Estimated by a model fitted to DFT

formula  functional  remark  result
rhombohedral sodium yttrium sulfide (10$\bar{1}$4) on a cubic zirconium oxysulfide (110) substrate  ML-predicted r2SCAN+rVV10  -  work of separation per unit area 0.9 J/m²
cubic ZrRu (111) on a tetragonal Y$_2$BiO$_2$ (101) substrate  ML-predicted r2SCAN+rVV10  -  work of separation per unit area 2.27 J/m²
NiAl(110) on Al2O3(100) (β-gallia structure)  ML-predicted r2SCAN+rVV10  this method failed a lab check: a work of adhesion's change between two substrates  interface separation energy 0.55 J/m²
cubic copper (110) on a cubic KHgF$_3$ (110) substrate  ML-predicted r2SCAN+rVV10  this method failed a lab check: work of separation  work of separation per unit area 1.98 J/m²
monoclinic cobalt monogermanide (110) on a rhombohedral alumina (0001) substrate  ML-predicted r2SCAN+rVV10  this method failed a lab check: work of separation  work of separation per unit area 1.19 J/m²
orthorhombic molybdenum digermanide (001) on a hexagonal Ba$_4$Ta$_2$O$_9$ (0001) substrate  ML-predicted r2SCAN+rVV10  this method failed a lab check: work of separation  work of separation per unit area 0.74 J/m²
cubic cobalt monosilicide (111) on an orthorhombic potassium cuprate(III) (110) substrate  ML-predicted r2SCAN+rVV10  this method failed a lab check: work of separation  work of separation per unit area 1.4 J/m²
cubic SmRh (110) on a cubic lithium selenide (110) substrate  ML-predicted r2SCAN+rVV10  this method failed a lab check: work of separation  work of separation per unit area 1.02 J/m²
R-3m Bi(01-12) on I4/mmm Mn2Au(001)  ML-predicted r2SCAN+rVV10  -  work of separation per unit area 2.22 J/m²
tetragonal titanium trialuminide (001) on a tetragonal bismuth oxyfluoride (001) substrate  ML-predicted r2SCAN+rVV10  this method failed a lab check: work of separation  work of separation per unit area 1.53 J/m²
tetragonal protactinium (110) on an orthorhombic trinickel boride (010) substrate  ML-predicted r2SCAN+rVV10  -  work of separation per unit area 5.4 J/m²
cubic rubidium hexachloroplumbate (111) on an indium monoselenide (0001) (P6$_3$/mmc) substrate  ML-predicted r2SCAN+rVV10  -  work of separation per unit area 0.22 J/m²
cubic actinium (111) on a trigonal platinum ditelluride (0001) substrate  ML-predicted r2SCAN+rVV10  -  work of separation per unit area 1.98 J/m²
Fm-3m TaN(100) on Pnma Pd3B(001)  ML-predicted r2SCAN+rVV10  -  work of separation per unit area 2.8 J/m²
orthorhombic zirconium monosilicide (001) on a hexagonal Pm (0001) substrate  ML-predicted r2SCAN+rVV10  -  work of separation per unit area 2.47 J/m²
tetragonal pentamolybdenum trisilicide (100) on a hexagonal hafnium (10$\bar{1}$0) substrate  ML-predicted r2SCAN+rVV10  -  work of separation per unit area 4.59 J/m²
tetragonal tantalum dioxide (101) on a rhombohedral sodium bifluoride (01$\bar{1}$2) substrate  ML-predicted r2SCAN+rVV10  this method failed a lab check: work of separation  work of separation per unit area 1.28 J/m²
cubic rubidium chloride (100) on a cubic potassium zinc fluoride (100) substrate  ML-predicted r2SCAN+rVV10  -  work of separation per unit area 0.41 J/m²
cubic aluminum (100) on an orthorhombic palladium diselenide (001) substrate  ML-predicted r2SCAN+rVV10  this method failed a lab check: work of separation  work of separation per unit area 0.99 J/m²
cubic praseodymium dihydride (110) on a hexagonal palladium silicide (10$\bar{1}$0) substrate  ML-predicted r2SCAN+rVV10  -  work of separation per unit area 2.31 J/m²
orthorhombic strontium carbonate (101) on an orthorhombic lanthanum borate (101) substrate  ML-predicted r2SCAN+rVV10  -  work of separation per unit area 1.57 J/m²
R-3m Bi2Se3(0001) on C2/c BiVO4(010)  ML-predicted r2SCAN+rVV10  -  work of separation per unit area 0.27 J/m²
cubic Co$_2$MnGe (110) on an orthorhombic antimony selenide (100) substrate  ML-predicted r2SCAN+rVV10  this method failed a lab check: work of separation  work of separation per unit area 1.68 J/m²
Pnma PdSi(101) on Fm-3m TaC(100)  ML-predicted r2SCAN+rVV10  -  work of separation per unit area 1.92 J/m²
Pm-3m HoHg(111) on I4/mmm Hf3Te2(001)  ML-predicted r2SCAN+rVV10  -  work of separation per unit area 1.22 J/m²
monoclinic lead sesquioxide (100) on a cubic cobalt(II,III) oxide (110) substrate  ML-predicted r2SCAN+rVV10  -  work of separation per unit area 1.4 J/m²
cubic LaPb$_3$ (100) on a tetragonal niobium arsenide (103) substrate  ML-predicted r2SCAN+rVV10  -  work of separation per unit area 1.65 J/m²
cubic potassium auride oxide (100) on a monoclinic yttrium niobate (010) substrate  ML-predicted r2SCAN+rVV10  -  work of separation per unit area 0.47 J/m²
cubic calcium (110) on a hexagonal PtSn (10$\bar{1}$1) substrate  ML-predicted r2SCAN+rVV10  -  work of separation per unit area 3.04 J/m²
cubic iron (110) on a cubic NdMg$_2$ (110) substrate  ML-predicted r2SCAN+rVV10  -  work of separation per unit area 2.89 J/m²
tetragonal barium peroxide (001) on a tetragonal copper aluminum ditelluride (001) substrate  ML-predicted r2SCAN+rVV10  -  work of separation per unit area 0.48 J/m²
tetragonal CaZnF$_4$ (001) on a titanium dioxide (100) (P4$_2$/mnm) substrate  ML-predicted r2SCAN+rVV10  -  work of separation per unit area 0.95 J/m²